Estimates, from a fitted model

# ML-estimated second-order elastic constant C12 [GPa]; ML-estimated T_m [K]; ML-estimated tensile modulus [GPa]; ML-estimated thermal conductivity [W/(m K)]
Al$_{3.84}$Cu$_{3.16}$ is 74 1082 160 84
PbSb$_2$O$_3$(AsO$_4$)$_2$ is 52 1304 90 3.00
CaPd is 47 1325 59 123